Estimated by a model fitted to DFT

K(100) (Im3̄m)/Ba₃SiO₅(001) (I4/mcm) / ML-predicted r²SCAN+rVV10 (remark: this method failed a lab check: work of separation) / work of separation 0.82 J/m²
K₂Te(110) (Fm3̄m)/PbF₂(110) (Fm3̄m) / ML-predicted r²SCAN+rVV10 / work of separation 0.63 J/m²
I4/mcm Cr5B3(001) on Cmcm Gd3NbO7(010) / ML-predicted r²SCAN+rVV10 (remark: this method failed a lab check: work of separation) / work of separation 1.89 J/m²
Pm-3n Nb3Ge(100) on P4/nmm CaHCl(001) / ML-predicted r²SCAN+rVV10 (remark: this method failed a lab check: work of separation) / work of separation 0.65 J/m²
Fd-3m TiW(100) [bcc (100)] on I213 Hg3S2Cl2(100) / ML-predicted r²SCAN+rVV10 (remark: this method failed a lab check: work of separation) / work of separation 3.69 J/m²
Pm-3m HoTl(110) on Ia-3 Lu2O3(110) / ML-predicted r²SCAN+rVV10 (remark: this method failed a lab check: work of separation) / work of separation 2 J/m²
SrHg(110) (Pm3̄m)/Ti(101̄0) (P6₃/mmc) / ML-predicted r²SCAN+rVV10 / work of separation 2.05 J/m²
Ta(100) (Im3̄m)/BaAu₂O₄(100) (I4₁/a) / ML-predicted r²SCAN+rVV10 (remark: this method failed a lab check: work of separation) / work of separation 5.21 J/m²
HfMo₂(100) (Fd3̄m)/VNi₃(001) (I4/mmm) / ML-predicted r²SCAN+rVV10 / work of separation 4.84 J/m²
ZrTe₅(010) (Cmcm)/NiAl(110) (Pm3̄m) / ML-predicted r²SCAN+rVV10 / work of separation 0.82 J/m²
Pnma IrGe(101) on C2/m Ni3Sn4(20-1) / ML-predicted r²SCAN+rVV10 / work of separation 2.32 J/m²
Al(111) (Fm3̄m)/AlF₃(101̄4) (R3̄c) / ML-predicted r²SCAN+rVV10 (remark: this method failed a lab check: work of separation) / work of separation 0.34 J/m²
Pd(100) (Fm3̄m)/PdAs₂(100) (Pa3̄) / ML-predicted r²SCAN+rVV10 / work of separation 3.14 J/m²
Ru₄Si₃(010) (Pnma)/Bi₂GeO₅(100) (Cmc2₁) / ML-predicted r²SCAN+rVV10 (remark: this method failed a lab check: work of separation) / work of separation 1.86 J/m²
R-3c Ti2O3(0001) on Pm-3m LaPd3(111) / ML-predicted r²SCAN+rVV10 / work of separation 2.04 J/m²
Na(100) (Im3̄m)/ScPt₃(100) (Pm3̄m) / ML-predicted r²SCAN+rVV10 / work of separation 2 J/m²
Im-3m Mo(110) on Fm-3m TaC(100) / ML-predicted r²SCAN+rVV10 / work of separation 3.77 J/m²
YPt₃(111) (Pm3̄m)/ZnSe(110) (F4̄3m) / ML-predicted r²SCAN+rVV10 (remark: this method failed a lab check: work of separation) / work of separation 1.38 J/m²
TiB(101) (Pnma)/CaAg(111) (Cmcm) / ML-predicted r²SCAN+rVV10 / work of separation 2.31 J/m²
V₂AlC(0001) (P6₃/mmc)/MgAl₂O₄(111) (Fd3̄m) / ML-predicted r²SCAN+rVV10 (remark: this method failed a lab check: work of separation) / work of separation 3.07 J/m²
Pt(111) bonded to MoN(101̄1) / ML-predicted r²SCAN+rVV10 (remark: this method has passed no lab check, and failed one on pairs that react) / work of separation 3.68 J/m²
NbN(101̄0) (P6̄m2)/HfSi₂(010) (Cmcm) / ML-predicted r²SCAN+rVV10 / work of separation 3.08 J/m²
NaRhO₂(101̄4) (R3̄m)/TiO₂(110) (P4₂/mnm) / ML-predicted r²SCAN+rVV10 / work of separation 1.07 J/m²
La(0001) (P6₃/mmc)/WP₂(010) (Cmc2₁) / ML-predicted r²SCAN+rVV10 / work of separation 2.93 J/m²